# A fitted model's guesses for possibly hypothetical materials

With ML-r²SCAN, we obtain for Ca₁₆Mo₂Ru₃Au₃N₁₃ (space group P4/mmm) a modulus of rigidity (G) of 48 GPa.
With ML-r²SCAN, we obtain for phosphorus in titanium at 550 K a segregation free energy at grain boundaries (ΔF_seg) of -0.7 eV.